Estimates for ideal, clean interfaces

hexagonal WB2(0001) on top of rhombohedral Ga2O3(10-11) / surrogate r2SCAN+rVV10 (remark: this method failed a lab check: work of separation) / separation work 3.5 J/m2
P4/nmm ZrSiS(001) on I-4 Cu2ZnSnS4(100) / surrogate r2SCAN+rVV10 (remark: this method failed a lab check: work of separation) / separation work 0.3 J/m2
Fm-3m NiSi2(111) on P63/mmc TlInS2(0001) / surrogate r2SCAN+rVV10 (remark: this method failed a lab check: work of separation) / separation work 0.4 J/m2
rhombohedral PtTe(0001) on top of trigonal SrSb2O6(11-20) / surrogate r2SCAN+rVV10 (remark: this method failed a lab check: work of separation) / separation work 0.4 J/m2
cubic NiSi2(110) on top of cubic LaRh2(110) / surrogate r2SCAN+rVV10 / separation work 3.3 J/m2
P4/mmm BaNb7O9(001) on Fddd SrN6(011) / surrogate r2SCAN+rVV10 (remark: this method failed a lab check: work of separation) / separation work 0.8 J/m2
hexagonal PdTe(10-10) on top of cubic HoTe(100) / surrogate r2SCAN+rVV10 / separation work 1.1 J/m2
tetragonal SnO2(110) on top of cubic Ge(110) / surrogate r2SCAN+rVV10 / separation work 1.8 J/m2